Learned estimates of DFT results for known or invented materials

ML-r2SCAN run on V5Sc (I-4m2, No. 119) finished: predicted band gap = 0.00 eV
ML-r2SCAN run on La2AuB10 (Pbam, No. 55) finished: predicted band gap = 0.00 eV